Properties predicted by machine learning for materials that may not exist (not first-principles results)

1. NaTaO3/CaSnO3 heterostructure grown on GdScO3(001): an ML model of a dielectric-dependent hybrid + SOC (remark: this method failed a lab check) band offset VBM(first layer) − VBM(second layer) 0.56 eV
2. β-(InxGa1−x)2O3 (x = 0.25)/β-Al0.75In0.5Ga0.75O3 heterostructure grown on β-Al0.75Ga1.25O3(−201): an ML model of a dielectric-dependent hybrid + SOC (remark: this method failed a lab check) band offset VBM(first layer) − VBM(second layer) 0.04 eV
3. SrTixGe1−xO3 (x = 0.75)/SrZrxHf1−xO3 (x = 0.25) heterostructure grown on NdScO3(001): an ML model of a dielectric-dependent hybrid + SOC (remark: this method failed a lab check) band offset VBM(first layer) − VBM(second layer) 0.82 eV
4. β-(InxGa1−x)2O3 (x = 0.125)/β-AlInxGa1−xO3 (x = 0.25) heterostructure grown on β-Ga2O3(010): an ML model of a dielectric-dependent hybrid + SOC (remark: this method failed a lab check) band offset VBM(first layer) − VBM(second layer) 0.04 eV
5. Ba0.5Ca0.5HfO3/KNbO3 on K0.5Ag0.5SbO3(001): an ML model of a dielectric-dependent hybrid + SOC (remark: this method failed a lab check) band offset VBM(first layer) − VBM(second layer) -0.25 eV
6. β-Al0.5In0.5GaO3/β-Al0.5Ga1.5O3 on β-Ga2O3(001): an ML model of a dielectric-dependent hybrid + SOC (remark: this method failed a lab check) band offset VBM(first layer) − VBM(second layer) 0.20 eV
7. β-(AlxGa1−x)2O3 (x = 0.625)/β-(AlxIn1−x)2O3 (x = 0.75) heterostructure grown on β-Ga2O3(−201): an ML model of a dielectric-dependent hybrid + SOC (remark: this method failed a lab check) band offset VBM(first layer) − VBM(second layer) -0.23 eV
8. PbHf0.5Ge0.5O3/LaScO3 on LaYO3(001): an ML model of a dielectric-dependent hybrid + SOC (remark: this method failed a lab check) band offset VBM(first layer) − VBM(second layer) 0.66 eV
9. SrHfO3/BaxPb1−xHfO3 (x = 0.5) heterostructure grown on Ba0.5Pb0.5HfO3(001): an ML model of a dielectric-dependent hybrid + SOC (remark: this method failed a lab check) band offset VBM(first layer) − VBM(second layer) -0.83 eV
10. PbHf0.5Ge0.5O3/BaZr0.5Ti0.5O3 on BaTiO3(001): an ML model of a dielectric-dependent hybrid + SOC (remark: this method failed a lab check) band offset VBM(first layer) − VBM(second layer) 0.89 eV
11. PbTiO3/LaScO3 heterostructure grown on SrHf0.25Ti0.75O3(001): an ML model of a dielectric-dependent hybrid + SOC (remark: this method failed a lab check) band offset VBM(first layer) − VBM(second layer) 1.06 eV
12. β-(AlxGa1−x)2O3 (x = 0.125)/β-Ga2O3 heterostructure grown on β-Al0.25Ga1.75O3(001): an ML model of a dielectric-dependent hybrid + SOC (remark: this method failed a lab check) band offset VBM(first layer) − VBM(second layer) 0.00 eV
13. Ba0.5Pb0.5Zr0.5Ti0.5O3/LaScO3 heterostructure grown on La0.5Bi0.5Al0.75Sc0.25O3(001): an ML model of a dielectric-dependent hybrid + SOC (remark: this method failed a lab check) band offset VBM(first layer) − VBM(second layer) 0.69 eV
14. PbSnO3/CaHfO3 on AgNbO3(001): an ML model of a dielectric-dependent hybrid + SOC (remark: this method failed a lab check) band offset VBM(first layer) − VBM(second layer) 0.81 eV
15. CaHfO3/LaScxIn1−xO3 (x = 0.75) heterostructure grown on KTaO3(001): an ML model of a dielectric-dependent hybrid + SOC (remark: this method failed a lab check) band offset VBM(first layer) − VBM(second layer) -0.54 eV
16. KTaO3/K0.5Na0.5Nb0.5Sb0.5O3 on NdGaO3(001): an ML model of a dielectric-dependent hybrid + SOC (remark: this method failed a lab check) band offset VBM(first layer) − VBM(second layer) 0.29 eV
17. NaTaO3/LaAlxSc1−xO3 (x = 0.75) heterostructure grown on LaScO3(001): an ML model of a dielectric-dependent hybrid + SOC (remark: this method failed a lab check) band offset VBM(first layer) − VBM(second layer) 0.00 eV
18. β-(AlxGa1−x)2O3 (x = 0.75)/β-AlGaO3 heterostructure grown on β-Ga2O3(010): an ML model of a dielectric-dependent hybrid + SOC (remark: this method failed a lab check) band offset VBM(first layer) − VBM(second layer) -0.12 eV
19. PbHf0.25Ge0.75O3/Ba0.5Sr0.5TiO3 on PbHfO3(001): an ML model of a dielectric-dependent hybrid + SOC (remark: this method failed a lab check) band offset VBM(first layer) − VBM(second layer) 0.37 eV
20. La0.5Y0.5Al0.5Sc0.5O3/KTaO3 heterostructure grown on NaTaO3(001): an ML model of a dielectric-dependent hybrid + SOC (remark: this method failed a lab check) band offset VBM(first layer) − VBM(second layer) 0.13 eV
21. SrSnO3/AgTaO3 heterostructure grown on SrTiO3(001): an ML model of a dielectric-dependent hybrid + SOC (remark: this method failed a lab check) band offset VBM(first layer) − VBM(second layer) -1.26 eV
22. PbZrO3/Ba0.5Pb0.5TiO3 on GdScO3(001): an ML model of a dielectric-dependent hybrid + SOC (remark: this method failed a lab check) band offset VBM(first layer) − VBM(second layer) 0.07 eV
23. AgNbO3/LaAlxY1−xO3 (x = 0.75) heterostructure grown on SrTiO3(001): an ML model of a dielectric-dependent hybrid + SOC (remark: this method failed a lab check) band offset VBM(first layer) − VBM(second layer) 0.95 eV
24. SrSnO3/KxNa1−xSbO3 (x = 0.5) heterostructure grown on Ba0.5Sr0.5TiO3(001): an ML model of a dielectric-dependent hybrid + SOC (remark: this method failed a lab check) band offset VBM(first layer) − VBM(second layer) -0.11 eV
25. BaxSr1−xHfO3 (x = 0.5)/SrHfxTi1−xO3 (x = 0.75) heterostructure grown on LaScO3(001): an ML model of a dielectric-dependent hybrid + SOC (remark: this method failed a lab check) band offset VBM(first layer) − VBM(second layer) -0.20 eV
26. KTaO3/NaSbO3 heterostructure grown on Sr0.5Ca0.5GeO3(001): an ML model of a dielectric-dependent hybrid + SOC (remark: this method failed a lab check) band offset VBM(first layer) − VBM(second layer) 0.75 eV
27. β-Ga2O3/β-Al1.5In0.5O3 on β-Al1.25In0.5Ga0.25O3(010): an ML model of a dielectric-dependent hybrid + SOC (remark: this method failed a lab check) band offset VBM(first layer) − VBM(second layer) 0.26 eV
28. β-Al0.25In0.25Ga1.5O3/β-Al1.5In0.5O3 on β-Ga2O3(010): an ML model of a dielectric-dependent hybrid + SOC (remark: this method failed a lab check) band offset VBM(first layer) − VBM(second layer) 0.24 eV
29. SrSnO3/KTaO3 heterostructure grown on K0.5Na0.5TaO3(001): an ML model of a dielectric-dependent hybrid + SOC (remark: this method failed a lab check) band offset VBM(first layer) − VBM(second layer) -0.41 eV
30. NaxAg1−xNbO3 (x = 0.5)/KNbO3 heterostructure grown on YSc0.25In0.75O3(001): an ML model of a dielectric-dependent hybrid + SOC (remark: this method failed a lab check) band offset VBM(first layer) − VBM(second layer) 0.44 eV
31. PbHfO3/Sr0.5Ca0.5ZrO3 on Ba0.5Ca0.5SnO3(001): an ML model of a dielectric-dependent hybrid + SOC (remark: this method failed a lab check) band offset VBM(first layer) − VBM(second layer) 1.24 eV
32. β-Al0.75In0.5Ga0.75O3/β-Al1.25In0.5Ga0.25O3 on β-Al2O3(−201): an ML model of a dielectric-dependent hybrid + SOC (remark: this method failed a lab check) band offset VBM(first layer) − VBM(second layer) 0.20 eV